About these data: all values are estimated by a machine-learned model of the named method and are neither calculated nor measured. Some random noise has been added.

We report the surrogate DFT-HSE06 pairwise binding energy for one Pt atom adsorbed on the sheet taken up by the Te vacancy in ML MoTe2 (remark: all defects neutral) as about 2.5 eV.
Evaluating the complex binding energy (neutral defects, energy cost of separating the pair) for the P_O-S_O complex in rutile tin dioxide with surrogate DFT-HSE06 gives about 1.05 eV.
With exchange and correlation described by surrogate DFT-HSE06, the E_bind (energy cost of separating the pair) for neutral defects for interstitial B next to interstitial W in HfZrO4 (Pc, an ordered alloy) is about 0.6 eV.
In this work, the binding energy (positive if they attract) (between neutral defects) for Cd on C's site next to interstitial Cr in C (Fd-3m) at the surrogate DFT-HSE06 level is about 5.35 eV.
The value we adopt for the surrogate DFT-HSE06 E<sub>b</sub> (neutral defects, positive = bound) of an aluminum–bismuth defect pair (Al<sub>i</sub>–Bi<sub>O</sub>) in cubic yttrium oxide is about 3.7 eV.
Based on surrogate DFT-HSE06, the pair binding energy (isolated defects minus complex) for neutral defects for a defect pair of an interstitial Zr atom and a B-site vacancy (Zr_i–V_B) in hexagonal boron nitride is estimated at 10.50 eV.
The entry for the complex formed by a phosphorus-on-arsenic substitution and a titanium-on-boron substitution in cubic BAs (F-43m) records the surrogate DFT-HSE06 binding energy of the complex (positive means attraction) for neutral pair from neutral constituents as 0.7 eV.
Property: E_bind (positive if bound) for neutral defects; system: a defect pair of a Hf interstitial and a Sc-on-Hf substitution in monoclinic HfO2; surrogate DFT-HSE06 value: 5.4 eV.
Modelling interstitial Ru next to interstitial W in alpha-quartz GeO2 (P3121) with surrogate DFT-HSE06, one finds that the pairing energy (> 0 is attractive) for neutral defects is 2.9 eV.
For a complex of a P-on-O substitution and an As-on-O substitution in baddeleyite (zirconium dioxide), we find the surrogate DFT-HSE06 E$_b$ for neutral defects (positive = bound) to be about 0.7 eV.
